A fitted model's guesses for real and hypothetical materials (not calculations)

P-1 HfZrO4(110) [baddeleyite (110)] on Pm-3m SrTiO3(100) by ML-r2SCAN+rVV10 with HSE06 band edges => conduction offset (film less substrate) 1.76 eV
Sc6ZrTe3Se2 (#12) by ML-r2SCAN+rVV10 => universal anisotropy index 1.16